Within ML-r2SCAN+rVV10, C32H34N2O2As2 (P-1, no. 2) is found to have a VB1–VB2 splitting of 0.139 eV.
Th2U2Hf5P10 (P-1) was studied in ML-r2SCAN, where its DOS at the Fermi level equals 0.423 per eV per atom.
CsSr(N3)3 (C2/c) was studied in ML-r2SCAN, where its highest longitudinal-optic (LO) polar mode frequency equals 2260 1/cm.
Within ML-r2SCAN+rVV10 with HSE06 band edges, the MgCN2 (11-20)/Sb2Te3 (0001) heterojunction is found to have a conduction band discontinuity ΔE_c (positive if higher in the film) of 3.71 eV.